amorphous Nb2O5-Ta2O5-Al2O3-Ga2O3 (20 mol% Ta2O5, 12 mol% Al2O3 and 9 mol% Ga2O3, balance Nb2O5) was studied in ML-DFT-r2SCAN (remark: a learned potential made the glass), where its static dielectric constant equals 17.9.
Within ML-DFT-r2SCAN, amorphous Ti0.44Si0.32Zr0.24O2 (remark: a learned potential made the glass) is found to have a static dielectric constant of 14.9.
Within ML-DFT-r2SCAN, amorphous MgO-doped HfO2 (14 mol% MgO) (remark: a learned potential made the glass) is found to have a static dielectric constant of 18.5.
amorphous Te64W22Ge14 was studied in ML-DFT-r2SCAN (remark: a learned potential made the glass), where its static dielectric constant equals 20.0.
Within ML-DFT-r2SCAN, amorphous ZnO-Al2O3 (31.6 mol% Al2O3, balance ZnO) (remark: a learned potential made the glass) is found to have a static dielectric constant of 10.2.
amorphous Si0.35La0.34Al0.31OxNy (N/(N+O) = 0.5) was studied in ML-DFT-r2SCAN (remark: a learned potential made the glass), where its static dielectric constant equals 15.6.
Within ML-DFT-r2SCAN, amorphous Sc2O3-Al2O3-CaO (18.7 mol% Al2O3 and 13.1 mol% CaO, balance Sc2O3) (remark: a learned potential made the glass) is found to have a static dielectric constant of 17.1.
amorphous Al2O3/MgO-doped HfO2 (9.9 mol% Al2O3 and 9.9 mol% MgO) was studied in ML-DFT-r2SCAN (remark: a learned potential made the glass), where its static dielectric constant equals 16.9.
Within ML-DFT-r2SCAN, amorphous TiO2-doped Nb2O5 (9.5 mol% TiO2) (remark: a learned potential made the glass) is found to have a static dielectric constant of 24.9.
Within ML-DFT-r2SCAN, amorphous Al0.57W0.43OxNy (N/(N+O) = 0.39) (remark: a learned potential made the glass) is found to have a static dielectric constant of 12.3.
amorphous Mg0.35Hf0.33W0.32OxNy (N/(N+O) = 0.3) was studied in ML-DFT-r2SCAN (remark: a learned potential made the glass), where its static dielectric constant equals 16.6.
amorphous In2O3-HfO2 (29.1 mol% HfO2, balance In2O3) was studied in ML-DFT-r2SCAN (remark: a learned potential made the glass), where its static dielectric constant equals 17.1.
amorphous Ge30Se36S34 was studied in ML-DFT-r2SCAN (remark: a learned potential made the glass), where its static dielectric constant equals 6.66.
Within ML-DFT-r2SCAN, amorphous Nb2O5-Bi2O3-Ta2O5 (38 mol% Bi2O3 and 24 mol% Ta2O5, balance Nb2O5) (remark: a learned potential made the glass) is found to have a static dielectric constant of 25.9.
amorphous Si0.67Al0.33OxNy (N/(N+O) = 0.2) was studied in ML-DFT-r2SCAN (remark: a learned potential made the glass), where its static dielectric constant equals 5.99.
Within ML-DFT-r2SCAN, amorphous ZnO-In2O3-Al2O3 (18 mol% In2O3 and 15.3 mol% Al2O3, balance ZnO) (remark: a learned potential made the glass) is found to have a static dielectric constant of 12.6.
amorphous Ga2O3-In2O3-ZnO-SnO2 (29.2 mol% SnO2, 21.5 mol% Ga2O3 and 17.4 mol% In2O3, balance ZnO) was studied in ML-DFT-r2SCAN (remark: a learned potential made the glass), where its static dielectric constant equals 14.1.
Within ML-DFT-r2SCAN, amorphous Si0.51La0.43Al0.06OxNy (N/(N+O) = 0.6) (remark: a learned potential made the glass) is found to have a static dielectric constant of 17.5.
Within ML-DFT-r2SCAN, amorphous Ta2O5-TiO2-SiO2 (40.6 mol% TiO2 and 9 mol% SiO2, balance Ta2O5) (remark: a learned potential made the glass) is found to have a static dielectric constant of 19.5.
amorphous Sn29Fe27Ga27Ag17 oxide was studied in ML-DFT-r2SCAN (remark: a learned potential made the glass), where its static dielectric constant equals 14.3.
Within ML-DFT-r2SCAN, amorphous Si75Zr25 oxynitride with 58% N (remark: a learned potential made the glass) is found to have a static dielectric constant of 10.8.
Within ML-DFT-r2SCAN, amorphous S89As7Se4 (remark: a learned potential made the glass) is found to have a static dielectric constant of 5.09.
amorphous Se71In14Ge10Sn5 was studied in ML-DFT-r2SCAN (remark: a learned potential made the glass), where its static dielectric constant equals 13.4.
Within ML-DFT-r2SCAN, amorphous Se56Ge32Sn8Te4 (remark: a learned potential made the glass) is found to have a static dielectric constant of 15.9.